Estimates for ideal, clean interfaces

TiAl(101) on PdSi(011) (MnP structure) by ML-r²SCAN+rVV10 (remark: this method has passed no lab check, and failed one on pairs that react) → interfacial cleavage energy 3 J m⁻²
CoSi2(110) [Fm-3m]/Si(110) [Fd-3m] interface by ML-r²SCAN+rVV10 (remark: this method failed a lab check: work of separation) → work of separation (WoS) 3.2 J m⁻²
PtS2(0001) [P-3m1]/CaSO4(100) [Cmcm] interface by ML-r²SCAN+rVV10 → work of separation (WoS) 0.3 J m⁻²
P-421c Pd4S(110) on C2/c Nb2O5(100) by ML-r²SCAN+rVV10 (remark: this method failed a lab check: work of separation) → work of separation (WoS) 1.3 J m⁻²
Au(110) [Fm-3m]/Sr(0001) [P63/mmc] interface by ML-r²SCAN+rVV10 → work of separation (WoS) 2.6 J m⁻²
Fm-3m HgPo(100) on R-3m PtCoO2(11-20) by ML-r²SCAN+rVV10 → work of separation (WoS) 1.7 J m⁻²
TaTe2(20-1) [C2/m]/Pd2Si(10-10) [P-62m] interface by ML-r²SCAN+rVV10 → work of separation (WoS) 1.3 J m⁻²
Cu2MgSiS4(010) [Pmn21]/Ag2ZnSnS4(110) [I-42m] interface by ML-r²SCAN+rVV10 → work of separation (WoS) 0.5 J m⁻²
Ni(111) [Fm-3m]/Nb5Si3(110) [I4/mcm] interface by ML-r²SCAN+rVV10 → work of separation (WoS) 4.1 J m⁻²
SrRuO3(010) [Pnma]/LiBr(100) [Fm-3m] interface by ML-r²SCAN+rVV10 (remark: this method failed a lab check: work of separation) → work of separation (WoS) 1.1 J m⁻²
Sr(001)/RhSi(110) stack by ML-r²SCAN+rVV10 (remark: this method has passed no lab check, and failed one on pairs that react) → interfacial cleavage energy 2 J m⁻²
Au(001)/Si-terminated RuSi(111) stack by ML-r²SCAN+rVV10 (remark: this method has passed no lab check, and failed one on pairs that react) → interfacial cleavage energy 2.8 J m⁻²
Cu2SiS3(010) [Cc]/InGaAs2(100) [P-4m2] [zincblende (110)] interface by ML-r²SCAN+rVV10 → work of separation (WoS) 0.5 J m⁻²
ScSe(100) [Fm-3m]/Sr2Ta2O7(010) [Cmcm] interface by ML-r²SCAN+rVV10 (remark: this method failed a lab check: work of separation) → work of separation (WoS) 1.2 J m⁻²
TiN(001)/KMgF3(110) stack by ML-r²SCAN+rVV10 (remark: this method failed a lab check: a work of adhesion's change between two substrates) → interfacial cleavage energy 0.7 J m⁻²
NbAs(103) [I41md]/Ag5SbS4(010) [Cmc21] interface by ML-r²SCAN+rVV10 (remark: this method failed a lab check: work of separation) → work of separation (WoS) 0.9 J m⁻²
Ti6O(0001) [P-31c]/AuZn(110) [Pm-3m] interface by ML-r²SCAN+rVV10 → work of separation (WoS) 3.8 J m⁻²
Nb3S4(11-20) [P63/m]/GaAs(110) [F-43m] interface by ML-r²SCAN+rVV10 (remark: this method failed a lab check: work of separation) → work of separation (WoS) 0.4 J m⁻²
R-3m Ti8C5(01-12) on Im-3m Na(110) by ML-r²SCAN+rVV10 → work of separation (WoS) 0.9 J m⁻²
I4/mcm TlInSe2(100) on P-421m BaS3(101) by ML-r²SCAN+rVV10 → work of separation (WoS) 0.5 J m⁻²
P63/mmc Ti2AlC(0001) on Fd-3m Ge(111) by ML-r²SCAN+rVV10 (remark: this method failed a lab check: work of separation) → work of separation (WoS) 3.4 J m⁻²
Mo3Ge(111) [Pm-3n]/W2C(101) [Pbcn] interface by ML-r²SCAN+rVV10 → work of separation (WoS) 5.2 J m⁻²
Cmc21 BaMgF4(010) on P63/mmc SrCuAs(10-10) by ML-r²SCAN+rVV10 → work of separation (WoS) 0.4 J m⁻²
Fe2B(211) [I4/mcm]/NbAs(101) [I41md] interface by ML-r²SCAN+rVV10 → work of separation (WoS) 3.4 J m⁻²